Estimates for ideal, clean interfaces

{"compound": "orthorhombic HfSi2(021) deposited on rhombohedral LiRhO2(10-14)", "method": "surrogate r2SCAN+rVV10", "remark": "this method failed a lab check: work of separation", "ideal work of separation [J/m^2]": 2.26}
{"compound": "tetragonal NbAs(001) deposited on fcc Co(111)", "method": "surrogate r2SCAN+rVV10", "ideal work of separation [J/m^2]": 4.26}
{"compound": "α-Ta(110) deposited on CrB-type TaB(111)", "method": "surrogate r2SCAN+rVV10", "ideal work of separation [J/m^2]": 5.23}
{"compound": "P42/mmc PtS(001) on Fm-3m LaP(100)", "method": "surrogate r2SCAN+rVV10", "ideal work of separation [J/m^2]": 1.06}
{"compound": "P-6m2 MoC(10-10) on P41212 TeO2(100)", "method": "surrogate r2SCAN+rVV10", "remark": "this method failed a lab check: work of separation", "ideal work of separation [J/m^2]": 0.35}
{"compound": "Ir(111) on Ta2C(01−11) (anti-CdI2 structure)", "method": "surrogate r2SCAN+rVV10", "remark": "this method has passed no lab check, and failed one on pairs that react", "ideal work of separation [J/m^2]": 5.01}
{"compound": "Im-3m Ta(110) on P3121 B2O3(01-11)", "method": "surrogate r2SCAN+rVV10", "remark": "this method failed a lab check: work of separation", "ideal work of separation [J/m^2]": 1.01}
{"compound": "bct Pa(101) deposited on cubic FeRh(110)", "method": "surrogate r2SCAN+rVV10", "ideal work of separation [J/m^2]": 4.05}
{"compound": "hexagonal Mg(0001) deposited on tetragonal Zr2Ni(211)", "method": "surrogate r2SCAN+rVV10", "ideal work of separation [J/m^2]": 2.22}
{"compound": "cubic Cu3Au(100) deposited on tetragonal InGaAs2(001) [zincblende (100)]", "method": "surrogate r2SCAN+rVV10", "remark": "this method failed a lab check: work of separation", "ideal work of separation [J/m^2]": 1.88}
{"compound": "cubic HoTl(110) deposited on fcc Au(111)", "method": "surrogate r2SCAN+rVV10", "ideal work of separation [J/m^2]": 2.55}
{"compound": "rosiaite-type PbSb2O6(11-20) deposited on rhombohedral NdAlO3(10-11)", "method": "surrogate r2SCAN+rVV10", "ideal work of separation [J/m^2]": 1.83}
{"compound": "P213 CoSi(110) on P63/mmc Pt2B(0001)", "method": "surrogate r2SCAN+rVV10", "ideal work of separation [J/m^2]": 3.5}
{"compound": "hexagonal YCu5(10-10) deposited on cubic HfN(100)", "method": "surrogate r2SCAN+rVV10", "ideal work of separation [J/m^2]": 2.58}
{"compound": "TiSi2(001) (Fddd) deposited on monoclinic Y2SiO5(11-1)", "method": "surrogate r2SCAN+rVV10", "remark": "this method failed a lab check: work of separation", "ideal work of separation [J/m^2]": 1.28}
{"compound": "α-Ta(110) deposited on cubic antiperovskite Ca3PN(100)", "method": "surrogate r2SCAN+rVV10", "remark": "this method failed a lab check: work of separation", "ideal work of separation [J/m^2]": 1.91}
{"compound": "orthorhombic MoP2(010) deposited on orthorhombic MgGeN2(100)", "method": "surrogate r2SCAN+rVV10", "remark": "this method failed a lab check: work of separation", "ideal work of separation [J/m^2]": 2.33}
{"compound": "Pm-3m HoRh(110) on I-42d SiO2(110)", "method": "surrogate r2SCAN+rVV10", "remark": "this method failed a lab check: work of separation", "ideal work of separation [J/m^2]": 2.61}
{"compound": "Fm-3m TiC(100) on Cmce LaOS(201)", "method": "surrogate r2SCAN+rVV10", "remark": "this method failed a lab check: work of separation", "ideal work of separation [J/m^2]": 0.94}
{"compound": "hexagonal Cd(0001) deposited on trigonal Te(10-10)", "method": "surrogate r2SCAN+rVV10", "remark": "this method failed a lab check: work of separation", "ideal work of separation [J/m^2]": 0.49}
{"compound": "Pnnm NiSb2(010) on C2/m Nb6C5(11-1)", "method": "surrogate r2SCAN+rVV10", "ideal work of separation [J/m^2]": 2.27}
{"compound": "NaCl-type ThGe(100) deposited on WC-type ZrTe(10-10)", "method": "surrogate r2SCAN+rVV10", "ideal work of separation [J/m^2]": 0.84}
{"compound": "tetragonal Pd4Se(001) deposited on trigonal SrMg2As2(0001)", "method": "surrogate r2SCAN+rVV10", "remark": "this method failed a lab check: work of separation", "ideal work of separation [J/m^2]": 2.42}
{"compound": "tetragonal BaWO4(001) deposited on cubic IrP3(100)", "method": "surrogate r2SCAN+rVV10", "ideal work of separation [J/m^2]": 0.52}